# ML estimates for materials that may not exist (not first-principles results)

1. NaDyI3Br (Pc): ML-r²SCAN+rVV10 shear modulus of elasticity 7 GPa